Estimates for ideal, clean interfaces

Compound	Method	Remark	Result
tetragonal Mn2Au(110)/orthorhombic BaSiO3(001) interface	ML-estimated r²SCAN+rVV10	this method failed a lab check: work of separation	ideal work of separation (W_sep) 0.67 J m-2
fcc Au(111)/tetragonal LaOBr(001) interface	ML-estimated r²SCAN+rVV10	this method failed a lab check: work of separation	ideal work of separation (W_sep) 0.36 J m-2
cubic YP(100)/pyrite-type PdSb2(100) interface	ML-estimated r²SCAN+rVV10	-	ideal work of separation (W_sep) 0.82 J m-2
bcc Cr(100)/trigonal Ag2BaS2(0001) interface	ML-estimated r²SCAN+rVV10	this method failed a lab check: work of separation	ideal work of separation (W_sep) 1.77 J m-2
I4/m Ti5Te4(110) on R-3m NiCl2(0001)	ML-estimated r²SCAN+rVV10	this method failed a lab check: work of separation	ideal work of separation (W_sep) 0.3 J m-2
Cmce Ga(111) on I41/amd YPO4(100)	ML-estimated r²SCAN+rVV10	this method failed a lab check: work of separation	ideal work of separation (W_sep) 0.62 J m-2
hexagonal Ta3AlC2(0001)/D0a TaNi3(010) interface	ML-estimated r²SCAN+rVV10	-	ideal work of separation (W_sep) 5.43 J m-2
α2-Ti3Al(0001)/cubic PdCu3(110) interface	ML-estimated r²SCAN+rVV10	-	ideal work of separation (W_sep) 4.23 J m-2
rhombohedral ZnSnF6(01-12)/orthorhombic LaFeO3(110) interface	ML-estimated r²SCAN+rVV10	-	ideal work of separation (W_sep) 1.08 J m-2
Cmcm Zr3AlN(021) on Fm-3m NaBr(110)	ML-estimated r²SCAN+rVV10	this method failed a lab check: work of separation	ideal work of separation (W_sep) 0.79 J m-2
Pm-3m ZrRu(110) on P-3m1 MgI2(0001)	ML-estimated r²SCAN+rVV10	this method failed a lab check: work of separation	ideal work of separation (W_sep) 0.43 J m-2
P63/mmc NiSb(10-11) on Immm Na2PtO2(001)	ML-estimated r²SCAN+rVV10	this method failed a lab check: work of separation	ideal work of separation (W_sep) 0.96 J m-2
Au(001)/MoC(10−10)	ML-estimated r²SCAN+rVV10	this method has passed no lab check, and failed one on pairs that react	separation work 2.76 J m-2
cubic ScF3(110)/vacancy-ordered double perovskite Cs2ZrCl6(110) interface	ML-estimated r²SCAN+rVV10	-	ideal work of separation (W_sep) 0.31 J m-2
hexagonal Tb(0001)/fcc Al(100) interface	ML-estimated r²SCAN+rVV10	-	ideal work of separation (W_sep) 2.72 J m-2
P4/nmm ZrSiSe(001) on P42/mnm Ti2N(110)	ML-estimated r²SCAN+rVV10	-	ideal work of separation (W_sep) 2.09 J m-2
fcc Au(110)/cubic MgSe2(110) interface	ML-estimated r²SCAN+rVV10	this method failed a lab check: work of separation	ideal work of separation (W_sep) 1.19 J m-2
orthorhombic BaZnOS(010)/rhombohedral RbLuSe2(10-14) interface	ML-estimated r²SCAN+rVV10	-	ideal work of separation (W_sep) 0.52 J m-2
Pnma HfSi(001) on P63mc CdS(11-20)	ML-estimated r²SCAN+rVV10	this method failed a lab check: work of separation	ideal work of separation (W_sep) 1.14 J m-2
TiSi2(010) (Fddd)/cubic TmAu(110) interface	ML-estimated r²SCAN+rVV10	-	ideal work of separation (W_sep) 2.52 J m-2
P63/mmc Tc(0001) on I-42d ZnGeAs2(110)	ML-estimated r²SCAN+rVV10	this method failed a lab check: work of separation	ideal work of separation (W_sep) 2.59 J m-2
cubic PbS(100)/tetragonal GeO2(110) interface	ML-estimated r²SCAN+rVV10	-	ideal work of separation (W_sep) 0.48 J m-2
hexagonal Re(10-10)/orthorhombic CoGe2(110) interface	ML-estimated r²SCAN+rVV10	-	ideal work of separation (W_sep) 4.37 J m-2
Al3Sc(111)/Si-ended CoSi(111)	ML-estimated r²SCAN+rVV10	this method has passed no lab check, and failed one on pairs that react	separation work 3.27 J m-2
P63/mmc Mo2GaC(0001) on Pm-3m NdCd(110)	ML-estimated r²SCAN+rVV10	-	ideal work of separation (W_sep) 3.32 J m-2
Pm-3n V3Sb(111) on Fd-3m Ge(111)	ML-estimated r²SCAN+rVV10	this method failed a lab check: work of separation	ideal work of separation (W_sep) 3.42 J m-2
cubic MgPd(100)/tetragonal FeF2(001) interface	ML-estimated r²SCAN+rVV10	this method failed a lab check: work of separation	ideal work of separation (W_sep) 2.1 J m-2
P63/mmc Co(0001) on Pm-3m TiIr3(111)	ML-estimated r²SCAN+rVV10	-	ideal work of separation (W_sep) 4.61 J m-2
I4/mmm TiH2(112) on P42/mnm TiO2(110)	ML-estimated r²SCAN+rVV10	this method failed a lab check: work of separation	ideal work of separation (W_sep) 1.89 J m-2
R-3c LaAlO3(01-12) on Pcca BiGaO3(001)	ML-estimated r²SCAN+rVV10	-	ideal work of separation (W_sep) 1.63 J m-2
orthorhombic Ti6Ge5(010)/B2 TbMg(100) interface	ML-estimated r²SCAN+rVV10	-	ideal work of separation (W_sep) 2.65 J m-2
α-Pt2Si(100)/zinc-blende BeTe(110) interface	ML-estimated r²SCAN+rVV10	this method failed a lab check: work of separation	ideal work of separation (W_sep) 1.13 J m-2